Q: What does ML-DFT-r2SCAN give for amorphous Al39Ba23Zn22Hf16 oxide (remark: a learned potential made the glass)?
A: The static dielectric constant is 12.2.

Q: What does ML-DFT-r2SCAN give for melt-quenched amorphous 84.4SiO2·15.6Ga2O3 (remark: a learned potential made the glass)?
A: The static dielectric constant is 4.96.

Task: estimate the ML-DFT-r2SCAN result for melt-quenched amorphous As33Sb41Te26 (remark: a learned potential made the glass).
Answer: static dielectric constant 39.9

Q: What does ML-DFT-r2SCAN give for amorphous Zn58Sn28In14 oxide (remark: a learned potential made the glass)?
A: The static dielectric constant is 14.6.